Values estimated by a neural network for possibly hypothetical materials

## orthorhombic Tl2CrBr3F [Cmmm, orthorhombic]
ML-r²SCAN+U+rVV10 results
E(next same-spin CB) − E(lowest CB): 0.66 eV

## rhombohedral LiNi2IO6 [R3, rhombohedral]
ML-r²SCAN+U results
E(next same-spin CB) − E(lowest CB): 1.34 eV

## Cs2NpI2Br4 [I4/mmm]
ML-r²SCAN+rVV10 results
E(next same-spin CB) − E(lowest CB): 0.02 eV

## La6MnIn2S14 [P3]
ML-DFT-r2SCAN results
E(next same-spin CB) − E(lowest CB): 0.02 eV

## rhombohedral TiMo(PO4)3 [R3c, rhombohedral]
ML-r²SCAN+U results
E(next same-spin CB) − E(lowest CB): 0.00 eV

## LaMnCl4 [I41/amd]
ML-r²SCAN+U results
E(next same-spin CB) − E(lowest CB): 0.03 eV

## triclinic Mg9V4Cu3Sn8O36 [P-1, triclinic]
ML-r²SCAN+U results
E(next same-spin CB) − E(lowest CB): 0.05 eV

## Cs2RuO3 [P-62c]
ML-r²SCAN+rVV10 results
E(next same-spin CB) − E(lowest CB): 0.01 eV

## triclinic Ge20H26FeCr4O12S2 [P-1, triclinic]
ML-r²SCAN+rVV10 results
E(next same-spin CB) − E(lowest CB): 0.09 eV

## triclinic Na5Fe3Cu2I9F7 [P1, triclinic]
ML-r²SCAN+U results
E(next same-spin CB) − E(lowest CB): 0.03 eV

## Zn4Cd2FeSe2O11 [P-1]
ML-DFT-r2SCAN results
E(next same-spin CB) − E(lowest CB): 0.76 eV

## orthorhombic RbK2RuO2 [Pnnm, orthorhombic]
ML-DFT-r2SCAN results
E(next same-spin CB) − E(lowest CB): 0.01 eV